Estimates from a network trained on simulations for materials that may not exist.

Ca3Rh3Hf8 [Immm] / ML-r²SCAN / interband part of Im ε(ω) at a photon energy of 2 eV: 17.3
C1 Ge1 Pa4 Sb1 [#63] / ML-r²SCAN / interband part of Im ε(ω) at a photon energy of 2 eV: 17.8
Al5 Rh4 Ru4 Ti2 [#156] / ML-r²SCAN / interband part of Im ε(ω) at a photon energy of 2 eV: 24.3
Ba4 Ca1 Nb3 O9 [#223] / ML-r²SCAN / interband part of Im ε(ω) at a photon energy of 2 eV: 2.68
Ag4 Ga3 La2 Zn1 [#115] / ML-r²SCAN / interband part of Im ε(ω) at a photon energy of 2 eV: 13.1
Cu1 In1 Pd1 Pt1 [#216] / ML-r²SCAN / interband part of Im ε(ω) at a photon energy of 2 eV: 10.7
Ti2OsPd2PtAl2 [P-4m2] / ML-r²SCAN / interband part of Im ε(ω) at a photon energy of 2 eV: 17.1
Al2 Ca3 Zn4 [#12] / ML-r²SCAN / interband part of Im ε(ω) at a photon energy of 2 eV: 15.0
Ag6 Bi4 Nb6 Ta1 Zn6 [#12] / ML-r²SCAN / interband part of Im ε(ω) at a photon energy of 2 eV: 23.0
Ba2 Ge2 Pt1 [#12] / ML-r²SCAN+rVV10 / interband part of Im ε(ω) at a photon energy of 2 eV: 11.1
Ga1 Si2 [#2] / ML-r²SCAN / interband part of Im ε(ω) at a photon energy of 2 eV: 12.6
Ga3 Ge5 Sr3 Zr3 [#164] / ML-r²SCAN / interband part of Im ε(ω) at a photon energy of 2 eV: 17.6
Ca3ZrTaTe2Rh5 [P4/mmm] / ML-r²SCAN / interband part of Im ε(ω) at a photon energy of 2 eV: 14.4
ordered Ta0.25Nb0.75Mo [#47] / ML-r²SCAN / interband part of Im ε(ω) at a photon energy of 2 eV: 18.9
In2 Sc1 Zr1 [#4] / ML-r²SCAN / interband part of Im ε(ω) at a photon energy of 2 eV: 17.5
Sc3 Tl1 [#221] / ML-r²SCAN / interband part of Im ε(ω) at a photon energy of 2 eV: 14.6
Ag1 Au1 Ga4 [#123] / ML-r²SCAN / interband part of Im ε(ω) at a photon energy of 2 eV: 29.3
Pd8 Se1 [#139] / ML-r²SCAN / interband part of Im ε(ω) at a photon energy of 2 eV: 21.0
Au1 La1 Zn1 [#187] / ML-r²SCAN / interband part of Im ε(ω) at a photon energy of 2 eV: 10.2
Mg6Rh2Pd [P-3m1] / ML-r²SCAN / interband part of Im ε(ω) at a photon energy of 2 eV: 12.6
La2RhAu3Ge4 [P-4m2] / ML-r²SCAN / interband part of Im ε(ω) at a photon energy of 2 eV: 17.3
V5Pd4Pt [P4/mmm] / ML-r²SCAN / interband part of Im ε(ω) at a photon energy of 2 eV: 28.6
Pu1 Te2 [#166] / ML-r²SCAN+rVV10 / interband part of Im ε(ω) at a photon energy of 2 eV: 6.07
NbW3Mo2 [Imma] / ML-r²SCAN / interband part of Im ε(ω) at a photon energy of 2 eV: 24.8